glassy silicon magnesium oxynitride (Mg/(Si+Mg) = 0.16, N/(N+O) = 0.27); an ML model of a learned potential; density 2.57 g/cm³
a-As66Se26Ga8; an ML model of a learned potential; density 4.57 g/cm³